Rough figures, taken from calculations and perturbed at random

We ran approximate HSE06 on the complex formed by an Al dopant on a Hf site and an In dopant on a Hf site (AlHf–InHf) in monoclinic HfO$_2$ (#14) (remark: the host may rearrange around Al_Hf–In_Hf(0)) and found that its pair binding energy (> 0 is attractive) for ($\mathrm{Al_{Hf}}$-$\mathrm{In_{Hf}}$)$^{×}$ formed from $\mathrm{Al_{Hf}}^{×}$ + $\mathrm{In_{Hf}}^{×}$ is 1.54 eV.